ML estimates for real and hypothetical materials (not calculations)

* amorphous Co–Fe–K (38 at.% Co, 37 at.% Fe and 25 at.% K): ML-DFT (r2SCAN) (remark: a learned potential made the glass) mass density 5.02 g/cm3
* amorphous gallium indium zinc oxide (Ga$_{0.44}$In$_{0.37}$Zn$_{0.19}$O$_{1.405}$): ML-r2SCAN+rVV10 (remark: a learned potential made the glass) mass density 5.97 g/cm3
* amorphous Ni–W–P (62 at.% Ni, 25 at.% W and 13 at.% P): ML-DFT (r2SCAN) (remark: a learned potential made the glass) mass density 11.96 g/cm3
* amorphous Ca64In22Si14 oxide: ML-r2SCAN+rVV10 (remark: a learned potential made the glass) mass density 3.84 g/cm3
* amorphous AlSiYO$_x$ (Al:Si:Y = 71:19:10): ML-r2SCAN+rVV10 (remark: a learned potential made the glass) mass density 3.24 g/cm3
* amorphous 46Al₂O₃–54TiO₂ (mol%): ML-r2SCAN+rVV10 (remark: a learned potential made the glass) mass density 3.50 g/cm3
* amorphous Ba-Ta-O-N (cation ratio Ba:Ta = 90:10, N/(N+O) = 0.08): ML-r2SCAN+rVV10 (remark: a learned potential made the glass) mass density 5.75 g/cm3
* amorphous Zr–Cu–La (80 at.% Zr, 11 at.% Cu and 9 at.% La): ML-DFT (r2SCAN) (remark: a learned potential made the glass) mass density 6.64 g/cm3